Surrogate-model predictions

Calculations on As replacing an Al atom paired with Se in place of one O atom in corundum (Al2O3) with estimated HSE06 yield a Fermi-level-dependent binding energy at the valence band's top of -1.33 eV.

Calculations on the V_C defect and substitutional Ru on the C site on neighbouring sites in 4H-SiC (P63mc) with estimated HSE06 yield a binding energy of the pair in charge state -2 of 2.74 eV.

Calculations on the 1NN complex of the Lu-on-Hf substitution with Mo on the Hf sublattice in monoclinic HfO2 (P21/c) with surrogate HSE06 yield a binding energy (attraction positive) for Lu_Hf(-1) + Mo_Hf(-1) → Lu_Hf–Mo_Hf(-2) of -0.21 eV.